{"formula": "La5RhPd2 intermetallic", "sg": "C2/m, no. 12", "case": "(20-1)-oriented surface", "xc": "ML-r²SCAN+rVV10", "work function Φ [eV]": 2.86}
{"formula": "Y8GaCuAg9", "sg": "P-3m1", "case": "(10-11) surface", "xc": "ML-r²SCAN", "work function Φ [eV]": 3.13}
{"formula": "scandium tantalum nitride Sc2TaN3", "sg": "I4/mmm, no. 139", "case": "(110)-oriented surface", "xc": "ML-r²SCAN", "work function Φ [eV]": 2.10}
{"formula": "cobalt manganese antimonide Co2MnSb", "sg": "Fm-3m, no. 225", "case": "(210)-oriented surface", "xc": "ML-r²SCAN", "work function Φ [eV]": 4.23}